# Values estimated by a neural network for possibly hypothetical materials

Calculations on an YH$_{2}$/6H-SiC(000-1) Schottky junction with ML-r²SCAN with HSE06 band edges (remark: this method failed a lab check) yield a barrier height Φ$_{Bn}$ of 2.06 eV. With ML-r²SCAN+rVV10, we obtain for In2AlAsSb2 (P1) an estimated bandgap of 0.55 eV. With ML-HSE06 with spin–orbit coupling, we obtain for Rb$_{2}$Zn$_{3}$SiAs$_{4}$ (Ibam) a hole effective mass of 0.54 m₀. Calculations on Fd-3m LiZn(111) on P-6m2 NbN(10-10) with ML-r²SCAN+rVV10 (remark: this method failed a lab check) yield an interfacial work of separation of 1.68 J m-2. With ML-r²SCAN+U+rVV10, we obtain for Cs4K2Rb2TlI12 (P21/m) a free-carrier plasma frequency of 0.67 eV. With ML-DFT-HSE06, we obtain for FeTi$_{5}$Sn$_{2}$O$_{16}$ (iron titanium tin oxide) (Pmmm) an optical permittivity ε$_{opt}$ of 5.98. With an ML model of the study of adsorption in HSE06 (starting from r²SCAN's structures), we obtain for the (0001) surface of Ta4GeO2Sn2 (P-6m2) a ΔE_O* (HSE06) of 1.07 eV. With ML-r²SCAN+U, we obtain for Y$_{2}$SiO$_{5}$ (Cmc2$_{1}$) an estimated bandgap of 5.14 eV. With ML-DFT-PBEsol, we obtain for the (0 1 0) facet of ZnBe$_{2}$S$_{3}$ (zinc beryllium sulfide) (Cmc2$_{1}$) an ionization potential of 6.62 eV. With ML-r²SCAN+rVV10, we obtain for amorphous As20Si5Te53S22 (remark: a learned potential made the glass) a density ρ of 4.71 g cm⁻³. With ML-DFT-r2SCAN, we obtain for a-HfO$_{2}$ with a MnIr overlayer (remark: a learned potential made the glass) an unrelaxed work of adhesion of 2.36 J m-2. With ML-PBEsol with spin–orbit coupling, we obtain for ThZr$_{2}$Mn$_{2}$Cr$_{2}$Ni$_{2}$ (P6$_{3}$/mmc) an intrinsic resistivity at 300 K of 151 μΩ·cm. With ML-DFT-HSE06, we obtain for NaCu3O2 (C2/m) an estimated bandgap of 2.05 eV. Calculations on a-Zn$_{0.21}$Te$_{0.36}$Se$_{0.43}$ with ML-r²SCAN+rVV10 (remark: a learned potential made the glass) yield a modulus of elasticity in tension of 23.3 GPa. Calculations on a (C$_{3}$AsN$_{3}$ClF$_{7}$)(C$_{3}$AsN$_{3}$F$_{8}$)$_{3}$(-1 1 1) slab (P1) with ML-r²SCAN+rVV10 yield a surface formation energy of 0.11 J m-2. With ML-r²SCAN+rVV10 with HSE06 band edges, we obtain for Xe(100) with a SnO(001) overlayer a valence-band edge of SnO above that of Xe of 3.82 eV.